Estimated by a model fitted to DFT

crystal  system  method  fixed-charge binding energy (q = 0) [eV]
diamond  one Sn atom in place of a host C atom next to the Cu interstitial  surrogate HSE06  0.05